ML-r²SCAN+rVV10 with HSE06 band edges predicts that the SiO₂(101̄0) [P3₂21]/CuGaSe₂(110) [I4̄2d] heterojunction has a valence band offset (film relative to the substrate) of -3.48 eV.